Estimated by a model fitted to DFT

Task: estimate the surrogate HSE06 result for W on Ti's site next to Y on Ti's site in rutile TiO2 (P42/mnm).
Answer: binding energy for neutral defects (positive if bound) 2.86 eV

Q: What does ML-estimated HSE06 give for Cl on O's site next to Si on Zn's site in wurtzite ZnO (P63mc)?
A: The binding energy for E<sub>F</sub> = E<sub>v</sub> + E<sub>g</sub>/2 (positive if bound) is -1.72 eV.

Task: estimate the ML-estimated HSE06 result for a defect pair of substitutional Y on the Zn site and substitutional Li on the Zn site in zincblende zinc selenide.
Answer: binding energy for n-type limit, E<sub>F</sub> = E<sub>c</sub> (positive if bound) 0.43 eV

Q: What does estimated HSE06 give for B on In's site next to Ga on P's site in zinc-blende InP (F-43m)?
A: The binding energy for (B<sub>In</sub>–Ga<sub>P</sub>)[2+] formed from B<sub>In</sub>[0] + Ga<sub>P</sub>[2+] (positive if bound) is 0.94 eV.

Task: estimate the ML-HSE06 result for a defect pair of a F interstitial defect and substitutional Sb on the Zr site in baddeleyite (zirconium dioxide).
Answer: binding energy for neutral defects (positive if bound) 2.87 eV

Task: estimate the ML-HSE06 result for a defect pair of a F interstitial defect and a Cl interstitial defect in diamond-cubic germanium.
Answer: binding energy for E<sub>F</sub> = E<sub>v</sub> + E<sub>g</sub>/2 (positive if bound) 0.8 eV

Task: estimate the ML-estimated HSE06 result for a defect pair of substitutional Zn on the Al site and substitutional K on the Al site in w-aluminum nitride.
Answer: binding energy for (K<sub>Al</sub>–Zn<sub>Al</sub>)[3-] formed from K<sub>Al</sub>[2-] + Zn<sub>Al</sub>[-] (positive if bound) -0.92 eV

Task: estimate the estimated HSE06 result for a defect pair of a F interstitial defect and substitutional Zn on the Zr site in zircon (ZrSiO<sub>4</sub>).
Answer: binding energy for (Zn<sub>Zr</sub>–F<sub>i</sub>)[3-] formed from Zn<sub>Zr</sub>[2-] + F<sub>i</sub>[-] (positive if bound) -0.64 eV